ML-r2SCAN and PBEsol+U predicts that Ga2Cd2O5 in #61 has a combined IR intensity of all vibrational modes of 5266 km/mol.

ML-r2SCAN and HSE06 predicts that Sn3HfGdLa3O14 in #2 has a combined IR intensity of all vibrational modes of 19792 km/mol.

ML-r²SCAN predicts that AgYS2 in #19 has a combined IR intensity of all vibrational modes of 1938 km/mol.

ML-r²SCAN gives SnTi16Pb7O48 in #12 a combined IR intensity of all vibrational modes of 48618 km/mol.

ML-r2SCAN+U and HSE06 predicts that SrLaMnSnO6 in P1 has a combined IR intensity of all vibrational modes of 8598 km/mol.

ML-r2SCAN+rVV10 and r2SCAN predicts that Zr2TeSe6 in #12 has a combined IR intensity of all vibrational modes of 5528 km/mol.

ML-r2SCAN+rVV10 and r2SCAN gives P2S7 in #2 a combined IR intensity of all vibrational modes of 2733 km/mol.

ML-r²SCAN gives strontium magnesium niobate (Sr3MgNb2O9) in #164 a combined IR intensity of all vibrational modes of 17890 km/mol.

ML-r²SCAN gives KGeSe3 in Cc a combined IR intensity of all vibrational modes of 668 km/mol.

ML-r²SCAN gives SrSi6ON8 in Pna21 a combined IR intensity of all vibrational modes of 17186 km/mol.

ML-r2SCAN+rVV10 and PBEsol+U predicts that SrFe2Se3 in Pm has a combined IR intensity of all vibrational modes of 925 km/mol.

ML-r²SCAN gives Rb3Er(PO4)2 in P-3m1 a combined IR intensity of all vibrational modes of 9098 km/mol.

ML-r2SCAN+rVV10 and r2SCAN predicts that ZnCs3I5 in #62 has a combined IR intensity of all vibrational modes of 470 km/mol.

ML-r²SCAN gives sodium niobate (NaNbO3) in #38 a combined IR intensity of all vibrational modes of 8559 km/mol.

ML-r²SCAN predicts that scandium niobate (ScNbO4) in #60 has a combined IR intensity of all vibrational modes of 9844 km/mol.

ML-r2SCAN+U and HSE06 predicts that PtSn2Ti2CaF18 in #65 has a combined IR intensity of all vibrational modes of 9901 km/mol.

ML-r2SCAN and HSE06 predicts that Li6Zr6Te6HBr12 in P1 has a combined IR intensity of all vibrational modes of 7665 km/mol.

ML-r2SCAN+rVV10 and r2SCAN gives SrSe2F10 in C2/c a combined IR intensity of all vibrational modes of 3850 km/mol.

ML-r²SCAN gives ZnCdO2 in #26 a combined IR intensity of all vibrational modes of 2143 km/mol.

ML-r²SCAN gives CdY2Te4 in #62 a combined IR intensity of all vibrational modes of 1775 km/mol.

ML-r²SCAN gives Pr2La2Br3N2Cl3 in #7 a combined IR intensity of all vibrational modes of 7243 km/mol.

ML-r2SCAN+rVV10 and r2SCAN gives BiAsTe3 in #11 a combined IR intensity of all vibrational modes of 3106 km/mol.

ML-r2SCAN+rVV10 and r2SCAN predicts that In2HgTe2Se2 in #71 has a combined IR intensity of all vibrational modes of 1337 km/mol.

ML-r²SCAN predicts that ThBPO3N2 in #139 has a combined IR intensity of all vibrational modes of 10639 km/mol.